Rough figures, taken from calculations and perturbed at random

tetragonal GeO2, N_O-V_O complex
functional: approximate HSE06
+2/+1 thermodynamic level below the CBM: 1.97 eV

polar orthorhombic HfO2 (Pca21), Si_Hf-Ta_Hf complex
functional: approximate HSE06
charge transition level (+1/-1) below the conduction band minimum: 1.81 eV

α-Al2O3, La on the Al sublattice and the La_Al substitutional defect side by side
functional: approximate HSE06
transition level below conduction band (+2/+1): 7.65 eV

HfZrO4 (Pc), complex of the La-on-Zr substitution and a single La atom replacing Zr at nearest-neighbour separation, an ordered alloy
functional: approximate HSE06
remark: La_Zr–La_Zr(0) has rearranged away from the named sites; the host may rearrange around La_Zr–La_Zr(0)
E_C − ε(0/-2): 4.51 eV

m-ZrO2, single La atom replacing Zr paired with the H_i defect at nearest-neighbour distance
functional: approximate HSE06
remark: the host may rearrange around La_Zr–H_i(+2)
transition level below conduction band (+2/+1): 4.72 eV